ML estimates for known or invented materials.

Calculations on Y₂Fe₃Ge (P6₃/mmc) with ML-r²SCAN yield a C33 of 193 GPa.
With ML-r2SCAN+rVV10 with HSE06 band edges, we obtain for a rock-salt NdN(100)/tetragonal MgF₂(110) stack (remark: 4f levels left out) a barrier height for electrons going from MgF₂ to NdN of -1.88 eV.
With ML-r2SCAN+rVV10, we obtain for orthorhombic LaRh(010)/hexagonal Si₃N₄(0001) an interfacial dipole of -2.21 eV.
Calculations on Rb₂PaBr₄Cl₂ (C2/m) with ML-r2SCAN+rVV10 and r2SCAN yield a frequency of the highest polar LO mode of 290 cm⁻¹.